Surrogate-model predictions

Crystal; Theory; Remark; W_sep [J/m²]
film of MgCu2-type NdPt2(100) on rhombohedral MoS2(0001); estimated r2SCAN+rVV10; this method failed a lab check: work of separation; 1.2
film of cubic LuS(100) on cubic Ir(100); estimated r2SCAN+rVV10; -; 3.91